{"formula": "Sr2RhTeO6", "sg": "C2/m, No. 12", "xc": "ML-DFT-r2SCAN", "conduction-band density-of-states effective mass [mₑ]": 6}
{"formula": "SrYCuS3", "sg": "Pnma, No. 62", "xc": "ML-DFT-r2SCAN", "mean phonon frequency [cm^-1]": 180}
{"formula": "HgZn4Te5", "sg": "P3m1, No. 156", "xc": "ML-r2SCAN+rVV10 and r2SCAN", "maximum longitudinal piezoelectric voltage coefficient [mV m/N]": 15}
{"formula": "Rb2MgAlGe2", "sg": "Pmma, No. 51", "xc": "ML-DFT-r2SCAN", "lowest volume plasmon energy E_p [eV]": 9}
{"formula": "Ti3ZnAg3In2", "sg": "Amm2, No. 38", "xc": "ML-DFT-r2SCAN", "11 component of the elastic stiffness tensor in Voigt notation [GPa]": 160}
{"formula": "CsBS3O11", "sg": "P21/c, No. 14", "xc": "ML-r2SCAN shifted to the HSE06 gap", "real part of the refractive index for E ∥ c at 589 nm": 1.6}
{"formula": "FrLiMgTe2", "sg": "I-4m2, No. 119", "xc": "ML-r2SCAN+rVV10", "m_h (∥ ab) [mₑ]": 1.3}
{"formula": "Ti2SbO", "sg": "P63/mmc, No. 194", "xc": "ML-DFT-r2SCAN", "reflectance at a wavelength of 633 nm [%]": 58}
{"formula": "Rb3Sb2Cl9", "sg": "P-3m1, No. 164", "xc": "ML-r2SCAN+rVV10", "conduction-band effective mass parallel to the ab plane [mₑ]": 0.7}
{"formula": "Li5Mn7Cd7Fe5", "sg": "P-3m1", "xc": "ML-DFT-r2SCAN", "hydrostatic bulk modulus [GPa]": 61}
{"formula": "CeZrSn2O8", "sg": "P212121, No. 19", "xc": "ML-DFT-r2SCAN", "largest shear piezoelectric strain coefficient [pC/N]": 2.5}
{"formula": "AuSn4(110) covered by Ni3N(0001)", "xc": "ML-r2SCAN+rVV10", "minimum interfacial distance [angstrom]": 2.5}